Machine-learning estimates, not calculations

Pm-3m TiRu(111) on Pmmn Ag3Sn(001) | surrogate r2SCAN+rVV10 | ideal work of separation (W_sep) 3.3 J m-2
orthorhombic CrB(010)/L21 Co2FeAl(110) interface | surrogate r2SCAN+rVV10 | ideal work of separation (W_sep) 4.8 J m-2
hexagonal Hf(10-11)/cubic CsH(100) interface | surrogate r2SCAN+rVV10 (remark: this method failed a lab check: work of separation) | ideal work of separation (W_sep) 1 J m-2
I41/amd ThCl4(101) on I-42d AgInSe2(110) | surrogate r2SCAN+rVV10 | ideal work of separation (W_sep) 0.3 J m-2
Im-3m Fe(111) on P63/mmc WS2(0001) | surrogate r2SCAN+rVV10 (remark: this method failed a lab check: work of separation) | ideal work of separation (W_sep) 1 J m-2
Pmmn RuB2(100) on Imma BaAg2(011) | surrogate r2SCAN+rVV10 | ideal work of separation (W_sep) 1.9 J m-2
orthorhombic ScSi(010)/cubic ZrO2(110) interface | surrogate r2SCAN+rVV10 (remark: this method failed a lab check: work of separation) | ideal work of separation (W_sep) 2.2 J m-2
P-31m Ta2N(10-10) on P4/mmm PdHg(101) | surrogate r2SCAN+rVV10 | ideal work of separation (W_sep) 2.8 J m-2
cubic LuMg(100)/orthorhombic ScGe(111) interface | surrogate r2SCAN+rVV10 | ideal work of separation (W_sep) 2.1 J m-2
hexagonal WB2(10-12)/rhombohedral InF3(0001) interface | surrogate r2SCAN+rVV10 (remark: this method failed a lab check: work of separation) | ideal work of separation (W_sep) 1.2 J m-2
cubic Ti2C(111)/trigonal IrGe4(0001) interface | surrogate r2SCAN+rVV10 | ideal work of separation (W_sep) 4.4 J m-2
film of La(001) on Y2SiO5(001) | surrogate r2SCAN+rVV10 (remark: this method failed a lab check: a work of adhesion's change between two substrates) | separation work 1.4 J m-2
Pm-3m HfRu(100) on Fm-3m CeO2(111) | surrogate r2SCAN+rVV10 (remark: this method failed a lab check: work of separation) | ideal work of separation (W_sep) 3.6 J m-2
pyrochlore Bi2Ir2O7(110)/hexagonal Nb3Te4(10-10) interface | surrogate r2SCAN+rVV10 | ideal work of separation (W_sep) 1.9 J m-2
Mg(0001) on HfN(001) (rock salt structure) | surrogate r2SCAN+rVV10 (remark: this method has passed no lab check, and failed one on pairs that react) | separation work 1.4 J m-2
film of V(110) on TaN-ended Ta2N(−12−11) | surrogate r2SCAN+rVV10 (remark: this method has passed no lab check, and failed one on pairs that react) | separation work 4.7 J m-2
L10 NbIr(101)/trigonal AlPO4(0001) interface | surrogate r2SCAN+rVV10 (remark: this method failed a lab check: work of separation) | ideal work of separation (W_sep) 2.1 J m-2
tetragonal Sr2TiO4(001)/hexagonal InN(10-10) interface | surrogate r2SCAN+rVV10 | ideal work of separation (W_sep) 1.1 J m-2
orthorhombic SiS2(100)/α-GaGeTe(0001) interface | surrogate r2SCAN+rVV10 | ideal work of separation (W_sep) 0.2 J m-2
P6422 TaSi2(10-10) on Fm-3m KH(110) | surrogate r2SCAN+rVV10 (remark: this method failed a lab check: work of separation) | ideal work of separation (W_sep) 1.3 J m-2
cubic ScSe(100)/tetragonal Ir3Si(001) interface | surrogate r2SCAN+rVV10 | ideal work of separation (W_sep) 3.4 J m-2
trigonal Ti3O(0001)/orthorhombic TiGe2(001) interface | surrogate r2SCAN+rVV10 | ideal work of separation (W_sep) 4.4 J m-2
antifluorite Rh2P(100)/orthorhombic In4Se3(010) interface | surrogate r2SCAN+rVV10 (remark: this method failed a lab check: work of separation) | ideal work of separation (W_sep) 1.4 J m-2
rock-salt TbAs(100)/cubic TiN(100) interface | surrogate r2SCAN+rVV10 | ideal work of separation (W_sep) 1.2 J m-2
Fm-3m ZrN(100) on Im-3m Mo(111) | surrogate r2SCAN+rVV10 | ideal work of separation (W_sep) 2.9 J m-2
cubic NaF(100)/rhombohedral CuAlO2(01-12) interface | surrogate r2SCAN+rVV10 | ideal work of separation (W_sep) 0.5 J m-2
hexagonal TaB2(10-11)/WC-type MoP(10-11) interface | surrogate r2SCAN+rVV10 | ideal work of separation (W_sep) 4 J m-2
AlB2-type ThNi2(10-10)/perovskite CaSnO3(001) interface | surrogate r2SCAN+rVV10 (remark: this method failed a lab check: work of separation) | ideal work of separation (W_sep) 3.3 J m-2
orthorhombic Y4C5(110)/orthorhombic Ag3PS4(010) interface | surrogate r2SCAN+rVV10 (remark: this method failed a lab check: work of separation) | ideal work of separation (W_sep) 1.7 J m-2
Imma NiFe2O4(100) [spinel (110)] on I4mm BaSrTi2O6(100) [perovskite (110)] | surrogate r2SCAN+rVV10 | ideal work of separation (W_sep) 2.6 J m-2
spinel ZnAl2S4(100)/rock-salt NaI(100) interface | surrogate r2SCAN+rVV10 | ideal work of separation (W_sep) 0.2 J m-2
P63/mmc Zr2InN(0001) on Pm-3m TbMg(100) | surrogate r2SCAN+rVV10 | ideal work of separation (W_sep) 2.8 J m-2